At the ML-r²SCAN+rVV10 with HSE06 band edges level, the perovskite CaSnO3(010)/orthorhombic CsPbBr3(010) interface shows a valence offset (film less substrate) of -2.70 eV.